Estimates, from a fitted model

compound | ML-estimated longitudinal sound velocity v_L [km/s]
V₁.₉₈P₀.₀₂O₅, 6.0
PrO₆, 3.7
SiTe₃Ir, 3.1
Eu₂MgSb₂, 3.5
CuIr₁.₈₂Al₀.₁₈S₄, 4.7
BaMn1.62Fe0.38As2, 4.0
K₃BSe₃, 2.9
RhNb₄Se₈, 4.4
Mg₂Si₀.₃₉Sn₀.₅₄Ge₀.₀₆Bi₀.₀₁, 5.7
Ta₀.₅Ni₀.₅, 4.7
DyAgSe₂ (P2₁, monoclinic), 3.5
OsN, 6.1
NiTe₀.₄₃Sb₀.₅₇, 4.3
BaV₆Sn₅, 4.9
AgAl₃P₂Se₂, 5.2
Mg3SbH9, 4.8